Estimated by a model fitted to DFT

Pm-3m VIr3(100) on Fm-3m CaF2(110)
functional: ML-estimated r2SCAN+rVV10
remark: this method failed a lab check: work of separation
work of separation: 1.02 J/m²

I4/mmm TiAl3(001) on Pnma K2SO4(001)
functional: ML-estimated r2SCAN+rVV10
remark: this method failed a lab check: work of separation
work of separation: 0.37 J/m²

cubic Au(110)/orthorhombic Co2Si(100) interface
functional: ML-estimated r2SCAN+rVV10
work of separation: 2.99 J/m²

tetragonal Gd2BiO2(103)/cubic Pt(110) interface
functional: ML-estimated r2SCAN+rVV10
work of separation: 2.84 J/m²